Estimated by a model fitted to DFT

* film of body-centered cubic W(110) on LiTl(110): ML-r2SCAN+rVV10 ideal work of separation 2.49 J m-2
* Fm-3m Ag(100) on P2/c ScTaO4(110): ML-r2SCAN+rVV10 (remark: this method failed a lab check: work of separation) ideal work of separation 0.68 J m-2